Learned estimates of DFT results for possibly hypothetical materials (not first-principles results).

## Hg₂OsCl₈ (space group #12)
ML-r2SCAN+rVV10 results
effective hole mass: 4.6 m₀

## vanadium disilicide(131) surface (space group #63)
ML-r2SCAN results
vacuum work function: 4.47 eV

## CuPd(110) on MoSi2(101) (molybdenum disilicide structure)
ML-r2SCAN+rVV10 results
remark: this method failed a lab check
work of separation: 3.79 J/m²

## amorphous B39Si37Pb24 oxynitride with 48% N
ML-r2SCAN results
remark: a learned potential made the glass
ε(0): 9.6

## a-Ta₂O₅-TiO₂-Nb₂O₅ (molar ratio 60.5:31.9:7.6)
ML-r2SCAN+rVV10 results
remark: a learned potential made the glass
energy of formation: -3.06 eV/atom

## La₆Sn₄GeS₁₄ (space group #63)
ML-r2SCAN results
predicted band-gap energy: 1.13 eV

## Cr₃₂N₃(100) surface (space group #10)
ML-r2SCAN results
vacuum work function: 4.42 eV

## V₂Cu₆C(101̄2) surface (space group #164)
ML-r2SCAN results
E_surf: 1.89 J/m²

## In0.1875Al0.8125As0.9375P0.0625/AlAs0.875Sb0.125 on GaAs(001)
ML-HSE06 with spin–orbit coupling results
remark: this method failed a lab check
VBO (In₀.₁₈₇₅Al₀.₈₁₂₅As₀.₉₃₇₅P₀.₀₆₂₅ relative to AlAs₀.₈₇₅Sb₀.₁₂₅): -0.15 eV

## CuInGaPSe₂ (space group #44), P-on-Ga antisite (P_{Ga}), under the most favorable growth conditions for the defect
ML-r2SCAN with HSE06 band edges results
remark: further charges may be stable
formation energy (EF = Eg/2): 1.91 eV

## amorphous Dy0.8Al0.2O1.09N0.27 on 4H-SiC
ML-r2SCAN with hybrid band edges results
remark: a learned potential made the glass; this method failed a lab check; 4f levels left out
conduction-band offset ΔEc (barrier for electrons): 0.05 eV

## Re₃B₄ (space group #71)
ML-r2SCAN, quasi-harmonic to first order results
average linear CTE at 300 K (r2SCAN): 4.6 ppm/°C

## a-ZrO₂-HfO₂-TiO₂-La₂O₃ (molar ratio 38.7:27.6:23.2:10.5)
ML-r2SCAN+rVV10 results
remark: a learned potential made the glass
Young's modulus: 122 GPa

## Nb₉Mo₉Se₄ (space group #143), Se/Mo site exchange, charge: 0
ML-r2SCAN results
antisite pair formation energy (nearby sites): 2.40 eV

## BaSnO3 (space group Pm-3m), Ba migration by the interstitial mechanism, charge: 2, path: the easiest
ML-r2SCAN on a learned potential's paths results
E_mig: 0.66 eV

## CoPt2Sn4 (space group R-3m)
ML-r2SCAN results
ωp: 4.39 eV